Crystal & Method & Remark & Electron injection barrier [eV] \\
\hline
β-Ga2O3 (-201) contacted by PtSn & ML-r2SCAN with HSE06 band edges & this method failed a lab check & 0.76 \\
CdSe (10-10) contacted by Ca5Si3 & ML-r2SCAN with HSE06 band edges & this method failed a lab check & -0.34 \\
GaN (000-1) contacted by MgB2 & ML-r2SCAN with HSE06 band edges & this method failed a lab check & 0.09 \\
Ga2AsSb (001) contacted by VSn2 & ML-r2SCAN with HSE06 band edges & this method failed a lab check & 0.25 \\
H-terminated diamond (110) contacted by ZrNi2Ga & ML-r2SCAN with HSE06 band edges & this method failed a lab check & 4.85 \\
N-terminated diamond (111) contacted by ScNi2 & ML-r2SCAN with HSE06 band edges & this method failed a lab check & 1.96 \\
TaCr2 on AlN(10-10) & ML-r2SCAN with HSE06 band edges & this method failed a lab check & 2.52 \\
SiGe (110) contacted by PdTe2 & ML-r2SCAN with HSE06 band edges & this method failed a lab check & 0.69 \\
InP (110) contacted by CaAl2 & ML-r2SCAN with HSE06 band edges & this method failed a lab check & 0.09 \\
Si (110) contacted by HfNi2Si2, with Bi segregation & ML-r2SCAN with HSE06 band edges & this method failed a lab check & 0.35 \\
Ga2AsP (001) contacted by WNi4 & ML-r2SCAN with HSE06 band edges & this method failed a lab check & 1.15 \\
MoIr on InAlP2(001) & ML-r2SCAN with HSE06 band edges & this method failed a lab check & 1.07 \\
InP (001) contacted by Pd2As & ML-r2SCAN with HSE06 band edges & this method failed a lab check & 0.45 \\
diamond (110) contacted by MoN & ML-r2SCAN with HSE06 band edges & this method failed a lab check & 4.14 \\
Er3Si5 on AlN(0001) & ML-r2SCAN with HSE06 band edges & this method failed a lab check; 4f levels left out & 2.59 \\
3C-SiC (110) contacted by Ti2Cu3 & ML-r2SCAN with HSE06 band edges & this method failed a lab check & 0.31 \\